Estimates for ideal, clean interfaces

Within surrogate r2SCAN+rVV10, cubic YSe(100) with a tetragonal TiSb<sub>2</sub>(101) overlayer is found to have an interface separation energy of 1.19 J/m^2.